Estimated by a model fitted to DFT

ML-r2SCAN+rVV10 predicts that Cmc21 Si2N2O(110) on P63mc AlN(10-10) has an interfacial work of separation of 1.97 J m-2.
ML-r2SCAN+rVV10 predicts that a rutile-type RuO2(100)/cubic LaTe(100) stack has an interfacial work of separation of 2.91 J m-2.
ML-r2SCAN+rVV10 gives P63/mmc NiSb(0001) on Cmcm NiB(111) an interfacial work of separation of 3.31 J m-2.
ML-r2SCAN+rVV10 gives a trigonal CaSb2O6(10-12)/rhombohedral CdCN2(01-12) stack an interfacial work of separation of 0.89 J m-2.
ML-r2SCAN+rVV10 predicts that a L12 ScRh3(100)/CrB-type NiB(010) stack has an interfacial work of separation of 3.89 J m-2.
ML-r2SCAN+rVV10 predicts that an orthorhombic Pd3S(001)/body-centered cubic Ta(110) stack has an interfacial work of separation of 4.25 J m-2.
ML-r2SCAN+rVV10 gives a cubic HoTl(110)/MgCu2-type YPt2(110) stack an interfacial work of separation of 3.12 J m-2.
ML-r2SCAN+rVV10 gives Pnma PdSi(011) on Pmc21 InGaN2(110) [wurtzite (10-10)] (remark: this method failed a lab check: work of separation) an interfacial work of separation of 3 J m-2.
ML-r2SCAN+rVV10 predicts that a full-Heusler Co2MnAl(100)/CaF2-type NiSi2(111) stack has an interfacial work of separation of 3.61 J m-2.
ML-r2SCAN+rVV10 gives a film of Li(110) on TaB(111) (CrB type) (remark: this method has passed no lab check, and failed one on pairs that react) an interfacial work of separation of 2.28 J m-2.
ML-r2SCAN+rVV10 predicts that a film of Y(0001) on GaN(10−10) (wurtzite type) (remark: this method failed its lab check) has an interfacial work of separation of 2.92 J m-2.
ML-r2SCAN+rVV10 predicts that Re(0001) on TiSi(110) (FeB structure) (remark: this method has passed no lab check, and failed one on pairs that react) has an interfacial work of separation of 3.81 J m-2.
ML-r2SCAN+rVV10 gives a tetragonal Mo2N(001)/monoclinic BiSe2(100) stack (remark: this method failed a lab check: work of separation) an interfacial work of separation of 2.57 J m-2.
ML-r2SCAN+rVV10 predicts that a rhombohedral AgInO2(01-12)/cubic Li2AgSb(100) stack has an interfacial work of separation of 1.2 J m-2.
ML-r2SCAN+rVV10 gives a hexagonal Ti(10-10)/tetragonal BiOCl(001) stack (remark: this method failed a lab check: work of separation) an interfacial work of separation of 1.76 J m-2.
ML-r2SCAN+rVV10 gives a monoclinic BiO2(111)/cubic NaCl(100) stack an interfacial work of separation of 0.41 J m-2.